Crystal	Space group	Functional	Result
ZnBeTe₂	P-4m2, tetragonal	ML-r2SCAN+rVV10	m_h* 0.44 m_e
CuMg₅Cl₁₂	Imm2, orthorhombic	ML-r2SCAN+U+rVV10	m_h* 6.2 m_e
SrPbIn₄I₈	I-4, tetragonal	ML-r2SCAN+rVV10	m_h* 1.07 m_e
ZnV2Te2O10	P-1	ML-r²SCAN	m_h* 2.05 m_e
ZnAlNOF₆	P-1, triclinic	ML-r2SCAN+rVV10	m_h* 13.2 m_e
Li2ZrPbF8	Cmmm	ML-r²SCAN	m_h* 2.20 m_e
Fr₅TlAuCl₆F	R-3m, rhombohedral	ML-r²SCAN	m_h* 5.1 m_e
C₆H₈GdNO₉S	P-1, triclinic	ML-r2SCAN+rVV10	m_h* 11.8 m_e
Ba₄Ga₂Se₂S₅	P4/mbm, tetragonal	ML-r2SCAN+rVV10	m_h* 1.44 m_e
NaCaBiBr₆	P-31c, trigonal	ML-r2SCAN+rVV10	m_h* 4.0 m_e
K₃Rb₃US₆	Cmcm, orthorhombic	ML-r2SCAN+rVV10	m_h* 3.6 m_e
CaMoO₄	P4/nbm, tetragonal	ML-r²SCAN	m_h* 3.20 m_e
InGa₂P₃	P3m1, trigonal	ML-r2SCAN+rVV10	m_h* 0.52 m_e
LiScTe2	P2/c	ML-r2SCAN+rVV10	m_h* 0.38 m_e
CdSnI6	R3	ML-r2SCAN+rVV10	m_h* 1.52 m_e
CsLiSO₄	Pnma, orthorhombic	ML-r²SCAN	m_h* 7.2 m_e
Sc3O3(AsO4)	R3m	ML-r²SCAN	m_h* 3.3 m_e
Na₃Y₂PuSe₆	C2/m, monoclinic	ML-r²SCAN	m_h* 6.6 m_e
ordered ZnTe₀.₈S₀.₂	P3m1, trigonal	ML-r2SCAN+rVV10	m_h* 0.56 m_e
Ac₂O(SO₄)₂	P-1, triclinic	ML-r²SCAN	m_h* 8.3 m_e
RbTlSr₂TiNb₂O₁₀	Cc, monoclinic	ML-r²SCAN	m_h* 1.67 m_e
Ca₂AuP	Fm-3m, cubic	ML-r²SCAN	m_h* 0.122 m_e
Sr₃Mg₂Al₂Cr₄O₁₆	P-1, triclinic	ML-r2SCAN, averaged at 300 K, over all directions	mean hole effective mass m_h* 6.0 m_e
SnMoO₅	P2₁/c, monoclinic	ML-r2SCAN+rVV10	m_h* 3.6 m_e
MoW₂S₄O₄	P-3m1, trigonal	ML-r2SCAN, averaged at 300 K, over all directions	mean hole effective mass m_h* 1.14 m_e
Mn₂(TeO₃)Br₂	P2₁/m, monoclinic	ML-r2SCAN+U	m_h* 5.7 m_e
La₃BiTe₆	R-3, rhombohedral	ML-r2SCAN+rVV10	m_h* 1.53 m_e
Zr₂GeO₆	P2/c, monoclinic	ML-r²SCAN	m_h* 3.4 m_e
MgAuF₅	C2/c, monoclinic	ML-r²SCAN	m_h* 4.5 m_e
MgAl₂GeN₄	P2₁, monoclinic	ML-r²SCAN	m_h* 1.81 m_e
HgBeSiO₄	I-4, tetragonal	ML-r²SCAN	m_h* 3.13 m_e
BaMoON₂	C222₁, orthorhombic	ML-r²SCAN	m_h* 1.54 m_e